Surrogate-model predictions

monoclinic HfO2 (P21/c), Ca substituting for Hf with the Li-on-Hf substitution as its nearest neighbour; ML-predicted HSE06; binding energy (attraction positive) for Ca_Hf(0) + Li_Hf(-1) → Ca_Hf–Li_Hf(-1): 1.34 eV